Estimates, from a fitted model

Columns: ML-estimated incompressibility [GPa]; ML-estimated thermal expansion coefficient [10⁻⁶/K]; ML-estimated formation enthalpy per atom [eV/atom]; ML-estimated temperature of fusion [K]
SmPrO3, 141, 10, -3.76, 2430
Mg0.97Mn0.03O2H2, 41.1, 15, -1.90, 1000
BrErS, 26.2, 16, -2.29, 1582
GeH2Mn2O9S2, 53, 13, -1.62, 923
GdRh3C0.27B0.73, 183, 8, -0.70, 1787
Pt0.85V2Se2.8Te1.2, 53, 15, -0.64, 1208
Cr2B2Rh, 245, 10, -0.41, 1952
SrBiO2F, 57, 16, -2.53, 1396
YIn0.2Sn0.8, 64, 14, -0.80, 1805
Bi6Mg3S13Sr, 42.7, 15, -0.81, 1123
O11Sr3W4, 171, 8, -2.57, 1955
Br4Cr2N4Pb, 21.9, 19, -0.28, 766
Mn8SbSi6.98Ge0.02, 143, 12, -0.32, 1466
EuFe4P4Rb, 62, 16, -0.72, 1493
N2Pd, 127, 7.2, 0.36, 1071
SrCu4P12 (space group Im-3), 78, 11, -0.32, 1155
Si3SnTe4, 30.4, 13, -0.19, 831
cubic S3Tl2 (space group Ia-3, #206), 23.3, 20, -0.23, 672
Cr3Ge5Sc5V2, 104, 12, -0.66, 1796
Ga2GeO11Se2, 52, 12, -1.42, 1016
Pt3S4, 88, 9, -0.37, 1391
Au24N4, 114, 14, 0.37, 988
tetragonal O7Sm2SrY2 (space group I4/mmm, #139), 131, 10, -3.73, 2416
F2La, 80, 16, -3.91, 1637
Ba0.27Ca0.73TiO3, 157, 11, -3.46, 2031
V2.895P0.03Ca0.081Mg0.069Ga1.9Si3O12, 181, 6.4, -2.73, 1782
AuEu, 47.6, 23, -0.84, 1361
O6WZn3, 149, 10, -1.95, 1595
AgH4Li2NO8S2, 32.9, 24, -1.28, 599
orthorhombic Ba3Ir2O7 (space group Ccce, #68), 121, 13, -2.07, 1708
CaCoO2, 109, 14, -2.25, 1906
tetragonal CeDy2Si2 (space group I4/mmm, #139), 68, 11, -0.81, 1944